Cu, gold dissolved at low concentration | ML-DFT (r2SCAN) | enthalpy of solution from the pure element 0.11 eV